Q: What does ML-DFT-r2SCAN give for cubic GaNi31N32 (space group Pm-3m, cubic)?
A: The bulk elastic modulus is 241 GPa.

Q: What does ML-r2SCAN+rVV10 give for monoclinic Sn3Hg2S8 (space group C2/m, monoclinic)?
A: The hole eff. mass is 1.0 m_e.

Task: estimate the ML-DFT-r2SCAN result for hexagonal Ga3CuLa2 (space group P-6m2, hexagonal).
Answer: predicted bandgap 0.0 eV

Q: What does ML-DFT-r2SCAN give for tetragonal Pd2ZnV4Al7 (space group I4/mmm, tetragonal)?
A: The predicted bandgap is 0.0 eV.

Q: What does ML-DFT-r2SCAN give for amorphous 65.3In2O3–34.7WO3 (mol%) (remark: a learned potential made the glass)?
A: The εs is 17.

Q: What does an ML model of a dielectric-dependent hybrid + spin-orbit coupling give for the β-(AlxGa1−x)2O3 (x = 0.375)–β-AlxIn1−xGaO3 (x = 0.5) heterointerface grown on β-Al1.5In0.5O3(001) (remark: this method failed a lab check)?
A: The valence band lineup (β-Al0.75Ga1.25O3 measured from β-Al0.5In0.5GaO3) is -0.3 eV.

Q: What does ML-DFT-r2SCAN give for Ni2AlSi3 (space group R-3m)?
A: The ρ(300 K) is 8 μΩ-cm.

Q: What does ML-DFT-r2SCAN give for orthorhombic CeSrS3 (space group Pnma, orthorhombic)?
A: The bulk elastic modulus is 59 GPa.

Q: What does ML-r2SCAN+rVV10 give for Ba6As3S (space group P21/c)?
A: The bulk elastic modulus is 27 GPa.

Task: estimate the ML-r2SCAN+rVV10 result for amorphous Ge63Sb7Se18Te12 (remark: a learned potential made the glass).
Answer: ρ 5.2 g cm⁻³

Q: What does ML-r2SCAN, quasi-harmonic to first order give for monoclinic PtRh5Sc2B (space group Cm, monoclinic)?
A: The average linear CTE at room temperature (r2SCAN) is 9 ×10⁻⁶ K⁻¹.

Q: What does ML-DFT-r2SCAN give for the trigonal TiAlSbO6(10-12) surface (space group P-31c, trigonal) (from the bulk band edges)?
A: The E_vac − E_VBM is 8.0 eV.

Task: estimate the ML-DFT-r2SCAN result for the (001) surface of Mg2AlCr2GaO8 (space group Pbca).
Answer: E_vac − E_VBM 5.3 eV

Task: estimate the ML-DFT-r2SCAN result for tetragonal BeZnCd2S4 (space group I-4, tetragonal).
Answer: optical dielectric constant calculated with r2SCAN 5.4

Task: estimate the ML-r2SCAN+rVV10 with HSE06 band edges result for a cubic Ir (111)/orthorhombic AlGaN2 (010) [wurtzite (10-10)] stack (remark: this method failed a lab check).
Answer: ΦBn 2.3 eV

Task: estimate the ML-DFT-r2SCAN result for the orthorhombic SnCuAgSe3(210) surface (space group Pnma, orthorhombic).
Answer: E_surf 0.2 J m-2

Task: estimate the ML-r2SCAN and HSE06 result for monoclinic Ta5N8F (space group C2/m, monoclinic).
Answer: low-frequency dielectric constant 42

Task: estimate the ML-RPBE result for the monoclinic MgSi2B12(001) surface (space group C2/m, monoclinic).
Answer: RPBE adsorption energy of C 2.3 eV

Task: estimate the ML-r2SCAN+rVV10 result for cubic BaO (100) grown on monoclinic Cu2GeSe3 (010) (remark: this method failed a lab check).
Answer: interfacial work of separation 0.8 J m-2

Task: estimate the ML-r2SCAN+rVV10 result for amorphous 79.5TiO2–10.8Bi2O3–9.6Ta2O5 (mol%) (remark: a learned potential made the glass).
Answer: ρ 5.8 g cm⁻³

Task: estimate the ML-DFT-r2SCAN result for Ca4(CN2)N2 (space group Pnma) (remark: without LO-TO splitting).
Answer: highest Γ-point phonon frequency 2145 cm-1

Task: estimate the ML-DFT-r2SCAN result for trigonal Mo2CaBaO8 (space group P-3m1, trigonal).
Answer: hole eff. mass 3 m_e

Task: estimate the ML-DFT-r2SCAN result for triclinic NaTeO3H (space group P-1, triclinic).
Answer: me* 1.2 m_e

Q: What does ML-DFT-r2SCAN give for tetragonal AlGa2Ag3Te6 (space group I-4, tetragonal) (calculated at 300 K)?
A: The lattice thermal conductivity κ_pure of isotopically pure material is 1.3 W/mK.

Q: What does ML-DFT-r2SCAN give for neutral V_Au in orthorhombic Au12Sn5Ag5Nd6 (space group Pmmn, orthorhombic) (under gold-rich conditions)?
A: The formation energy is 0.8 eV.

Q: What does ML-r2SCAN+U give for monoclinic Bi2Fe2Pu3S3O21 (space group C2, monoclinic) (calculated at 300 K)?
A: The lattice thermal conductivity κ_pure of isotopically pure material is 1.4 W/mK.

Q: What does ML-DFT-PBEsol give for tetragonal RhPt2NiFe3 (space group P4/mmm, tetragonal)?
A: The ρ(300 K) is 6 μΩ-cm.

Task: estimate the ML-DFT-r2SCAN result for Cu alloyed with Hg (T = 700 K).
Answer: free energy of grain boundary segregation -0.5 eV

Task: estimate the ML-r2SCAN+rVV10 with HSE06 band edges result for a face-centered cubic Pd (110)/hexagonal MoSe2 (0001) stack (remark: this method failed a lab check).
Answer: ΦBn 0.7 eV

Q: What does ML-r2SCAN with HSE06 band edges give for V_O in orthorhombic GaInBa2O5 (space group Imma, orthorhombic) (at the allowed chemical potentials that minimize its formation energy) (remark: further charges may be stable)?
A: The defect formation enthalpy with the Fermi energy at midgap is 0.1 eV.

Task: estimate the ML-DFT-r2SCAN result for orthorhombic InRh8Sb2 (space group Immm, orthorhombic).
Answer: predicted bandgap 0.0 eV

Task: estimate the ML-DFT-r2SCAN result for monoclinic ErKP4O12 (space group P21, monoclinic).
Answer: clamped-ion dielectric permittivity ε(∞) 2.5